ML estimates (not calculations):

ML-r2SCAN run on Sr3SiRuS2O9(001) surface (Pnma, orthorhombic), from the bulk band edges finished: ionization potential (IP) = 4.2 eV
ML-r2SCAN+U run on YBi2MnO6 (P1), (110) surface, from the bulk band edges finished: ionization potential (IP) = 4.5 eV